Machine-learning estimates, not calculations

tetragonal CsAuCl3(112)/cubic gallium phosphide (110)
functional: ML-predicted r²SCAN+rVV10
work of separation: 0.41 J/m²

Ag(001) on BaO(110) (rock salt structure)
functional: ML-predicted r²SCAN+rVV10
remark: this method failed a lab check: a work of adhesion's change between two substrates
work of separation: 0.92 J/m²

ilmenite-type calcium stannate (01-12)/cubic cadmium sulfide (110)
functional: ML-predicted r²SCAN+rVV10
work of separation: 0.71 J/m²

R-3m PdCoO2(01-12) on P-3m1 Ac2O3(01-11)
functional: ML-predicted r²SCAN+rVV10
remark: this method failed a lab check: work of separation
work of separation: 1.7 J/m²

full-Heusler Co2MnSn(100)/cubic Li2AgSb(100)
functional: ML-predicted r²SCAN+rVV10
remark: this method failed a lab check: work of separation
work of separation: 2.27 J/m²

rhombohedral PtTe(0001)/cubic rubidium oxide (110)
functional: ML-predicted r²SCAN+rVV10
remark: this method failed a lab check: work of separation
work of separation: 0.59 J/m²

C2/m Ti8Se3(001) on F-43m AlAs(110)
functional: ML-predicted r²SCAN+rVV10
remark: this method failed a lab check: work of separation
work of separation: 1.77 J/m²

orthorhombic niobium monoboride (001)/trigonal Sb2Te(0001)
functional: ML-predicted r²SCAN+rVV10
work of separation: 1.76 J/m²

CuAu-I-type platinum manganese (110)/tetragonal silver aluminum sulfide (101)
functional: ML-predicted r²SCAN+rVV10
remark: this method failed a lab check: work of separation
work of separation: 1.6 J/m²

ilmenite-type calcium stannate (0001)/orthorhombic perovskite lanthanum chromite (110)
functional: ML-predicted r²SCAN+rVV10
work of separation: 1.65 J/m²

I4/mcm TiSb2(101) on P-3m1 MgAl2C2(0001)
functional: ML-predicted r²SCAN+rVV10
remark: this method failed a lab check: work of separation
work of separation: 1.1 J/m²

hexagonal ruthenium(0001)/cubic argon(111)
functional: ML-predicted r²SCAN+rVV10
remark: this method failed a lab check: work of separation
work of separation: 0.18 J/m²